Estimates from a network trained on simulations.

When a Sr interstitial in Sr5Se4S (Immm) is calculated with ML-r2SCAN+rVV10 with HSE06 band edges (remark: further charges may be stable), the donor level (+1/0) above Ev is 3.03 eV.
We ran ML-r2SCAN with hybrid band edges on Dy0.6Ga0.4O1.5 in contact with GaN (remark: a learned potential made the glass; this method failed a lab check; 4f levels left out) and found that its conduction-band offset ΔEc (barrier for electrons) is 1.05 eV.
When amorphous Si49B37P11Ge3 oxide is calculated with ML-r2SCAN with HSE06's shift (remark: a learned potential made the glass; this method failed a lab check), the estimated Tauc bandgap Eg is 7.08 eV.
When a-Sb10Ge15Te67Se8 is calculated with ML-HSE06 (remark: a learned potential made the glass), the estimated band gap excluding tail states is 1.27 eV.